Note: every value here is a machine-learned estimate of the named method's result; none was calculated or measured. Some random noise has been added.

Within the ML-predicted DFT (r2SCAN) approximation, the interfacial work of separation (both surfaces relaxed, impurity retained by the one that binds it more strongly) for the Pt(001)-on-SrF₂(111) interface carrying 1.2e15 atoms/cm² of B (remark: not checked against measurements) takes the value about 0.4 J/m^2.
With exchange and correlation described by ML-predicted hybrid DFT (HSE06), the complex binding energy (neutral defects, positive = bound) for the Co–C complex ($\mathrm{Co_{i}}$–$\mathrm{C_{Zn}}$) in ZnTe (zinc telluride) is 3.43 eV.
Here the full dissociation energy (cost of separating the cluster into a vacancy and individual dopants, all neutral) for the dopant-decorated vacancy As2ZnV in diamond cubic Si (Fd-3m) is given by ML-predicted hybrid DFT (HSE06) as about 5.5 eV.
The value we adopt for the ML-predicted DFT (r2SCAN) segregation energy (minimum dopant energy over interface sites minus its energy within the semiconductor) of the Al_Si substitutional defect at the interface between Li and Si(001) (remark: an idealized interface) is -1.2 eV.
Entry for a nearest-neighbor Sr(Zr)–Al(i) pair in HfZrO4 (Pc, an ordered alloy): ML-predicted hybrid DFT (HSE06) binding energy (positive if they attract) (between neutral defects) = about 6.03 eV.
The ML-predicted DFT (r2SCAN) number for the segregation energy (energy change on moving the dopant from inside the semiconductor to its most stable interface site) of substitutional B on the Ge site at the buried interface of Ni₂Si (Co2Si type)-covered Ge(110) (remark: an idealized interface) is about -1.26 eV.
Method: ML-predicted hybrid DFT (HSE06); property: binding energy E_b (positive if bound) for neutral defects; structure: Pd on Ge's site next to Y on Ge's site in rutile GeO2 (P42/mnm); value: 0.48 eV.
